ML estimates for possibly hypothetical materials (not first-principles results)

crystal; symmetry; theory; remark; estimated band gap [eV]
KScSi2O6; P21/c; ML-r2SCAN; -; 5.53
MoFeRhPb; I4̄m2, No. 119; ML-r2SCAN; -; 0.00
V6SeZn; Pm-3; ML-r2SCAN; -; 0.00
SmTa₆N₁₁; Pm, No. 6; ML-r2SCAN; 4f levels left out; 1.08
TlBiP₂S₆; P2₁, No. 4; ML-r2SCANh; -; 2.76
InSn₂Te₂Se; Imm2, No. 44; ML-r2SCAN; -; 0.00
TiRuCu; P3m1, No. 156; ML-r2SCAN; -; 0.00
Na₂H₂₀C₅SN₁₀; Cc, No. 9; ML-r2SCAN+rVV10; -; 4.20